Estimates from a network trained on simulations:

We ran ML-r2SCAN meta-GGA on Fe/Mn site exchange in FeMnGe2 in Imm2 (charge: 0) and found that its formation energy of a close antisite pair is 0.17 eV. When BaLaRhTiO6 in P21/m is calculated with ML-r2SCAN meta-GGA, the hole effective mass mh* is 3.5 m₀. We ran ML-HSE06 hybrid DFT on Mn3PrTe8 in C2/m (remark: 4f levels left out) and found that its estimated Eg is 0.00 eV. We ran ML-r2SCAN+rVV10 on CuZn(110) on MgF2(110) (rutile structure) (remark: this method failed a lab check) and found that its work of separation is 0.48 J m-2. We ran ML-r2SCAN meta-GGA on an isolated Ga solute atom in Zr in P63/mmc and found that its solution energy E_sol (elemental solute reference) is -0.88 eV. We ran ML-r2SCAN meta-GGA on an isolated Sn solute atom in fcc Pd and found that its solution energy E_sol (elemental solute reference) is -2.04 eV. We ran ML-r2SCAN+rVV10 on non-crystalline Hf-Si-Zr-Mg-O (cation ratio Hf:Si:Zr:Mg = 58:19:15:8) (remark: a learned potential made the glass) and found that its Young's modulus is 129 GPa. We ran ML-r2SCAN meta-GGA on Al3Sr2Pd2 in R-3m and found that its formation enthalpy is -0.63 eV atom⁻¹. When Cd(0001) in contact with BaWO4(101) (scheelite type) is calculated with ML-r2SCAN+rVV10 with HSE06 band edges, the n-SBH is 2.48 eV. When P42/mnm ZnF2(100) on P3121 Te(10-10) is calculated with ML-r2SCAN+rVV10 with HSE06 band edges, the hole barrier from ZnF2 into Te is -5.02 eV. When BL BiSe2 is calculated with ML-r2SCAN+rVV10 (remark: this method failed a lab check), the work of separation is 0.338 J m-2. We ran ML-r2SCAN+rVV10 on non-crystalline Ta-Zn-Si-O (cation ratio Ta:Zn:Si = 71:15:14) (remark: a learned potential made the glass) and found that its energy of formation ΔEf is -2.88 eV atom⁻¹.